Compound, Space group, Functional, Hole mass [m_e]
orthorhombic CuTlZrSe3, Cmcm, ML-DFT-r2SCAN, 0.53